Estimates, from a fitted model

# ML-estimated hardness H [GPa]; ML-estimated shear modulus [GPa]; ML-estimated thermal conductivity [W/mK]; ML-estimated Debye temperature Θ_D [K]; ML-estimated enthalpy of formation [eV per atom]
Nb₈C₇ (niobium carbide) 14.6, 178, 41.4, 697, -0.72
RbHoCoClO7 3.30, 21.0, 1.33, 283, -1.60
Co1.61Cr0.39FeGe 6.1, 77, 20.1, 401, -0.21
Hf3GaN5 18.5, 117, 6.3, 454, -1.53
Nb₀.₄₂Pt₀.₅₈ intermetallic 5.2, 102, 23.3, 320, -0.62
CrNiS (chromium nickel sulfide) 4.49, 56, 2.87, 350, -0.56
Cd₀.₈₈Al₀.₁₂B₂ (cadmium aluminum boride) 13.6, 87, 38.7, 547, 0.03
Ti₂P₃ (titanium phosphide) 9.1, 82, 8.7, 572, -1.03
Fe2SeO2 3.96, 34.0, 4.20, 332, -1.14
Cr₀.₀₄Rh₁.₉₆O₃ (chromium rhodium oxide) 15.1, 91, 15.9, 476, -0.93
Sb₀.₉P₀.₁ 0.98, 23.0, 7.3, 205, -0.02
Hf0.552La0.368Se (P-6m2) 4.12, 52, 2.24, 276, -1.66
Mg₀.₂₅Ru₀.₇₅ intermetallic 3.69, 74, 20.8, 354, 0.05
YbSe₆ (ytterbium selenide) 1.11, 11.1, 5.5, 150, -0.63
TaTiZr intermetallic 2.92, 28.0, 14.8, 183, -0.04
GaH₃O₃ 3.42, 38.0, 3.95, 524, -1.48